Output of a DFT surrogate:

With ML-GW (G0W0 from r2SCAN), we obtain for C2H7ClN4S in P21/c a predicted energy band gap of 6.14 eV.